% SnPd<sub>4</sub>Zr<sub>5</sub>: ML-estimated Debye temperature θ_D = 227 kelvin
% PtV<sub>4</sub>: ML-estimated Debye temperature θ_D = 436 kelvin
% MnLi<sub>2</sub>Si (space group P6<sub>3</sub>/mmc): ML-estimated Debye temperature θ_D = 333 kelvin
% KFeAs: ML-estimated Debye temperature θ_D = 274 kelvin